Approximate values from a learned model for possibly hypothetical materials (not first-principles results).

| Formula | Functional | Remark | Work of separation [J/m²] |
|---|---|---|---|
| Al3Sc(111) on Ti2N(101) (anti-rutile structure) | ML-r2SCAN+rVV10 | this method failed a lab check | 2.66 |